Formula & Method & Remark & Φ$_{Bn}$ [eV] \\
\hline
I4/mmm In(110) on R-3m CdCN2(01-12) & ML-r2SCAN+rVV10 with HSE06 band edges & this method failed a lab check & 1.96 \\
tantalum(110) (Im$\bar{3}$m) contact to InGaO$_3$(11$\bar{2}$0) (P6$_3$/mmc), lattice match 2 & ML-r2SCAN+rVV10 with HSE06 band edges & this method failed a lab check & -0.23 \\